compound; symmetry; system; functional; remark; result
interface of In0.625Al0.3125Ga0.0625Sb with In0.8125Al0.0625Ga0.125Sb, strained to In0.8125Ga0.1875Sb (001); -; -; ML-HSE06 + SOC; this method failed a lab check; ΔEc (second layer relative to the first layer) -0.28 eV
Td-WTe2/single-layer palladium diselenide; -; -; ML-r²SCAN+rVV10; -; work of adhesion W_adh for rigid separation 0.28 J m-2
gold(100) (Fm-3m) on a V2Se9(110) (C2/c) substrate; -; -; ML-r²SCAN+rVV10 with HSE06 band edges; this method failed a lab check; ΦBn 0.79 eV
Sc2Al2NiCl2O4; C2/m; -; ML-r2SCAN; -; estimated E_gap 0.20 eV
CaSiO3; Cmcm, orthorhombic; -; ML-HSE06; -; static k value 14.3
ZnRh2O4; Fd-3m, cubic; Cl at the O position (ClO); ML-DD-RSH-CAM; further charges may be stable; (0/1-) defect level above the top of the valence band 3.33 eV
CaMg3Zn12Se16; I-4m2, tetragonal; Mg vacancy (VMg), at the allowed chemical potentials that minimize its formation energy; ML-r²SCAN with HSE06 band edges; further charges may be stable; E_form (EF at midgap) 1.23 eV
molybdenum containing dissolved carbon at 600 kelvin; -; -; ML-r2SCAN; -; Gibbs energy of GB segregation -2.26 eV
interface of Hg0.125Cd0.6875Mg0.1875Te with Hg0.1875Cd0.8125S0.4375Te0.5625, strained to Hg0.3125Mg0.6875Te (001); -; -; ML-HSE06 + SOC; this method failed a lab check; ΔEv (first layer relative to the second layer) 0.07 eV
Ba(N3)2; P21/m, monoclinic; -; ML-r2SCAN; -; shear modulus of elasticity 13.7 GPa
PbBrF; Pnma, orthorhombic; (010) facet; ML-r²SCAN+rVV10; -; surface energy per unit area 0.33 J m-2
Sm6ZrSn2WO18; P-1; -; ML-r2SCAN; -; orientation-averaged linear expansion coefficient α(300 K) 7.8 ppm/°C